I4/mmm In(101) on R-3m KNdTe2(0001)
functional: ML-r2SCAN+rVV10
interface dipole: 2.04 eV

cubic BaF₂ (110)/CaThO₃ (112̄0) (R3m) stack
functional: ML-r2SCAN+rVV10
interface dipole: -0.97 eV